| formula | space group | functional | volume-normalized absorption cross section of a small nanosphere in water (700–1350 nm) [μm²/μm³] |
|---|---|---|---|
| YTa2N4 | No. 63 | ML-r2SCAN | 9 |
| YMgPt2 | No. 38 | ML-r2SCAN | 5.4 |
| Ra6Cu2Sb9Au | No. 191 | ML-r2SCAN+rVV10 | 5.6 |
| VRhGa2 | No. 129 | ML-r2SCAN | 4.0 |